At the ML-r2SCAN+U level, FeV(BO3)2 (space group C2/m) shows an effective mass (holes) of 9.0 m_e.

At the ML-r2SCAN level, Sr2P18PbS (space group P63mc) shows an effective mass (holes) of 1.59 m_e.

According to ML-r2SCAN+U, RaNiO2 (space group Cmcm) has a CBM effective mass of 1.69 m_e.

According to ML-r2SCAN, V5Al6Ni (space group Immm) has an estimated electronic band gap of 0.00 eV.